Machine-learning estimates, not calculations

| Formula | Theory | Remark | Work of separation (WoS) [J/m2] |
|---|---|---|---|
| Pnma Ni2Si(001) on I41/amd SrCu2O2(100) | ML-predicted r²SCAN+rVV10 | this method failed a lab check: work of separation | 1.8 |
| Pb(111) with a LiPd(10-11) overlayer | ML-predicted r²SCAN+rVV10 | - | 1.6 |
| RbIO3(11-20) with a TiSi(001) overlayer | ML-predicted r²SCAN+rVV10 | this method failed a lab check: work of separation | 2.4 |
| LaRhO3(001) with a Cu3TaSe4(110) overlayer | ML-predicted r²SCAN+rVV10 | - | 1.4 |